Surrogate-model predictions

Formula  Space group  Case  Functional  Result
α-Al2O3  -  Co_i defect paired with the O_i defect at nearest-neighbour distance  ML-predicted HSE06  reaction energy gain for Co_i(+2) + O_i(+1) → Co_i–O_i(+3) 0.08 eV
monoclinic HfO2  -  Ba on Hf's site next to interstitial Co  ML-HSE06  binding energy (positive if they attract) (Ba_Hf(-1) + Co_i(+2) → Ba_Hf–Co_i(+1)) 1.65 eV
ZnO  P63mc  vacancy-mediated Ti diffusion, wurtzite, on Zn's site, paired with a vacancy of Zn, charge 0  ML-r2SCAN  rate-limiting migration barrier 1.4 eV
3C-SiC  -  1NN complex of substitutional N on the Si site with B substituting for C  ML-predicted HSE06  E_B (neutral) 3.31 eV
GaN  P63mc  +3 state of Fe interstitial, wurtzite  surrogate HSE06  rate-limiting migration barrier 1.63 eV
HfZrO4  Pc  As_Hf-V_O pair, an ordered alloy  surrogate HSE06  binding energy of the complex formed via As_Hf(-1) + v_O(0) → As_Hf–v_O(-1) 1.43 eV
ZrO2  -  diffusing Na interstitials in the +1 charge state, tetragonal  ML-estimated r2SCAN  migration barrier 1.95 eV
β-Ga2O3  C2/m  C on the O sublattice directly beside the O_i defect  ML-predicted HSE06  binding energy (positive if they attract) (between neutral defects) 2.03 eV
MgO  Fm-3m  As interstitial in the +5 charge state, rock-salt  ML-estimated r2SCAN  rate-limiting migration barrier 3.2 eV
α-quartz SiO2  -  Pd_int, q = +2  surrogate HSE06  energy barrier for diffusion (excluding formation) 0.58 eV
orthorhombic Si2N2O  -  C substituting for N next to a K atom at an interstitial site  ML-estimated HSE06  complex binding energy with E_F at mid-gap 1.19 eV
GaSb  F-43m  diffusing Au interstitials [+1], zinc-blende  surrogate HSE06  migration enthalpy 0.31 eV